Surrogate-model predictions

crystal; functional; remark; work of separation [J/m²]
cubic TaN(100) on Ta₂B(101); ML-r2SCAN+rVV10; -; 3.73
Ba(110)/Ti₂N(110) (anti-rutile type); ML-r2SCAN+rVV10; this method has passed no lab check, and failed one on pairs that react; 1.69
Al(100) on AgTaF₆(001); ML-r2SCAN+rVV10; this method failed a lab check: work of separation; 0.85
TaC(100) on TiC(100); ML-r2SCAN+rVV10; -; 4.31
RbN₃(001) on TiO₂(100) [P4₂/mnm]; ML-r2SCAN+rVV10; -; 0.72
I-4 Ni3P(100) on R32 Ni3S2(10-11); ML-r2SCAN+rVV10; -; 2.22
Ba₃Nb₂O₈(0001) on K₂PdCl₆(111); ML-r2SCAN+rVV10; -; 0.41
RuAl(100) on ScB₁₂(100); ML-r2SCAN+rVV10; -; 5.82